monolayer SnSe2 on In(101) | ML-r2SCAN+rVV10 with HSE06 band edges (remark: this method failed a lab check) | Ec − EF at the interface 0.03 eV
two-layer VI₂ slab | ML-r2SCAN+rVV10 (remark: this method failed a lab check) | ideal work of separation 0.206 J/m²
Sr₃CaRu₂O₉ (P2₁/c, monoclinic), O vacancy (V_O) | ML-r2SCAN with HSE06 band edges (remark: further charges may be stable) | (−/0) level relative to the valence band maximum 2.16 eV
Ni35SrO36 (P3m1) | ML-r2SCAN0 | high-frequency relative permittivity 4.73
CsUP₃O₁₁ (P2₁/c, monoclinic) | ML-r²SCAN | electron effective mass m* 42 m_e
Hf₂Zn(105) surface (I4/mmm, tetragonal) | ML-r2SCAN+rVV10 | specific surface energy 2.24 J/m²
MgNiGe (Pnma, orthorhombic) | ML-r²SCAN | orientation-averaged linear expansion coefficient α(300 K) 14.9 10⁻⁶/K
FeCo₃Au₂(110) surface (P4/mmm, tetragonal) | ML-RPBE | E_ads(O) from RPBE 0.08 eV
Sr6La4Ru5O25 (P4/nmm), neutral Sr vacancy, Sr-rich | ML-r²SCAN | energy of formation 7.77 eV
Ba5Ta4O15 (P-3m1) | ML-r²SCAN | heat of formation -3.33 eV per atom
Ru3Sr on amorphous ZrO2 | ML-r²SCAN (remark: a learned potential made the glass) | W_sep (unrelaxed) 2.42 J/m²
Ba₃Ca₄Mg₅Zn₄ (C2/m, monoclinic) | ML-r²SCAN | resistivity ρ at 300 K 80 μΩ-cm
P-31m Ta2N(11-2-1) on I4/mmm Ba2ZrO4(001) | ML-r2SCAN+rVV10 with HSE06 band edges (remark: this method failed a lab check) | Ec − EF at the interface 0.20 eV
Cs₁₄K₂ZrSn₇Se₂₄ (P1̄, triclinic) | ML-r2SCAN+rVV10 | heat of formation -1.16 eV per atom
WMo2O7 (P21) | ML-r²SCAN (remark: without LO-TO splitting) | ω_max(Γ) 855 1/cm
LiBiSiS4 (P4/nbm) | ML-r²SCAN | directionally averaged lattice thermal conductivity κl at 300 K for a monoisotopic composition (Peierls–Boltzmann equation, r2SCAN) 1.70 W/m·K
TiNbVZn (P1̄, triclinic) | ML-r²SCAN | plasma energy ħω_p 2.56 eV
amorphous SiO₂/HfO₂ with a mixed-oxide dipole layer (75% B, 25% Y) | ML-r²SCAN (remark: a learned potential made the glass; this method failed a lab check; the HfO2 is largely crystalline) | ΔVth -0.229 V
Y₃AlO₆(213̄1) surface (R3̄, rhombohedral) | ML-r²SCAN | ionization energy 5.15 eV
Ni(001)–BaO-terminated BaZrO₃(001) (cubic perovskite type) interface | ML-r2SCAN+rVV10 (remark: this method failed a lab check) | work of separation W_sep 1.17 J/m²
non-crystalline SiO₂–MgO–Al₂O₃ (48.9 mol% SiO₂, 40 mol% MgO, 11.1 mol% Al₂O₃) | ML-r2SCAN+rVV10 (remark: a learned potential made the glass) | ΔEf -3.03 eV per atom
LiZnSn (Pnma, orthorhombic) | ML-r²SCAN | compression modulus 46.5 GPa
Ca₂SnO₄ (Imma, orthorhombic) | ML-r²SCAN (remark: without LO-TO splitting) | ω_max(Γ) 626 1/cm
non-crystalline In₁₆Ge₃₇S₄₇ (at.%) | ML-r2SCAN+rVV10 (remark: a learned potential made the glass) | ΔEf -0.26 eV per atom
BeSiSb2 (I-42d), (110) surface | an ML model of the study of adsorption in HSE06 (starting from r2SCAN's structures) | O adsorption energy (HSE06) -0.52 eV
non-crystalline SiO₂–In₂O₃ (77.3 mol% SiO₂, 22.7 mol% In₂O₃) | ML-HSE (remark: a learned potential made the glass) | estimated Eg (with band tails) 4.60 eV
PdThBi (P2₁/m, monoclinic) | ML-r2SCAN, quasi-harmonic to first order | r2SCAN-calculated average linear thermal expansivity at T = 300 K 10.8 10⁻⁶/K
PdTa₂Ga₄(112) surface (I4/mmm, tetragonal) | ML-r²SCAN | E_ads(N) from r2SCAN -1.48 eV
Zn solute in W at 550 K | ML-r²SCAN | free energy change per solute atom on segregation from the bulk to grain boundaries -0.92 eV
Fe₄Zr₅(301) surface (I4/mmm, tetragonal) | ML-r²SCAN | work function φ 4.01 eV
YMoN₂ (P6₃/mmc, hexagonal) | ML-r²SCAN | resistivity ρ at 300 K 104 μΩ-cm
Sr(111) on Nb2O5(110) (B-type pentoxide structure) | ML-r2SCAN+rVV10 (remark: this method failed a lab check) | work of separation W_sep 2.25 J/m²